Task: estimate the ML-r²SCAN+rVV10 result for amorphous W84La16 oxide (remark: a learned potential made the glass).
Answer: formation energy per atom (E_form) -2.46 eV atom⁻¹

Task: estimate the ML-DFT (r2SCAN) result for Zr2GaSn (space group P2_1/m).
Answer: bulk modulus B 114 GPa

Q: What does ML-DFT (r2SCAN) give for YRhGe2 (space group Pbam)?
A: The average linear thermal expansion coefficient at 300 K is 10.6 ppm/°C.

Q: What does ML-DFT (r2SCAN) give for a film of CdV on a-HfO2, interfacial oxygen 7 nm⁻² (remark: a learned potential made the glass; this method failed a lab check)?
A: The EWF is 4.28 eV.